Estimated by a model fitted to DFT

Q: What does ML-r²SCAN+rVV10 give for a LaZn(111)/ZnV2O6(10-1) junction (remark: this method failed a lab check: work of separation)?
A: The work per unit area to separate the interface into two free surfaces is 3.22 J/m².

Task: estimate the ML-r²SCAN+rVV10 result for Sc(0001) bonded to B-ended aluminium diboride-type TaB2(0001) (remark: this method has passed no lab check, and failed one on pairs that react).
Answer: reversible work per unit area to separate the interface into two free surfaces 5.28 J/m²

Task: estimate the ML-r²SCAN+rVV10 result for a ScB12(111)/cubic C(111) junction (remark: this method failed a lab check: work of separation).
Answer: work per unit area to separate the interface into two free surfaces 7.05 J/m²

Q: What does ML-r²SCAN+rVV10 give for a MoC(11-20)/Ti3Al(0001) junction?
A: The work per unit area to separate the interface into two free surfaces is 5.63 J/m².

Task: estimate the ML-r²SCAN+rVV10 result for a B6O(01-12)/WO3(001) junction.
Answer: work per unit area to separate the interface into two free surfaces 1.79 J/m²

Task: estimate the ML-r²SCAN+rVV10 result for Pt(001) on V2C(110) (ζ-Fe2N structure) (remark: this method has passed no lab check, and failed one on pairs that react).
Answer: reversible work per unit area to separate the interface into two free surfaces 5.3 J/m²

Q: What does ML-r²SCAN+rVV10 give for a Mo3Te4(10-11)/Tc(10-11) junction?
A: The work per unit area to separate the interface into two free surfaces is 2.36 J/m².

Q: What does ML-r²SCAN+rVV10 give for a TaSi2(10-10)/TiNiSn(110) junction (remark: this method failed a lab check: work of separation)?
A: The work per unit area to separate the interface into two free surfaces is 3.06 J/m².